Rough figures, taken from calculations and perturbed at random

4H-SiC, chlorine at the carbon position | approximate HSE | trap level Et − Ev (1+/0): 2.23 eV